Surrogate-model predictions

## HfC(100) grown on NiSi(011)
ML-r2SCAN+rVV10 results
ideal work of separation (W_sep): 2.7 J/m²